Machine-learning estimates for known or invented materials (not simulated directly)

ScP on 6H-SiC(000-1)
functional: ML-r²SCAN with HSE06 band edges
remark: this method failed a lab check
n-type Schottky barrier: 1.83 eV

LaOs2/ZnO(000-1)
functional: ML-r²SCAN with HSE06 band edges
remark: this method failed a lab check
n-type Schottky barrier: 0.10 eV

CoSi2/Ga2AsP(110)
functional: ML-r²SCAN with HSE06 band edges
remark: this method failed a lab check
n-type Schottky barrier: 1.09 eV

Ni4B3/AlGaN2(000-1)
functional: ML-r²SCAN with HSE06 band edges
remark: this method failed a lab check
n-type Schottky barrier: 1.45 eV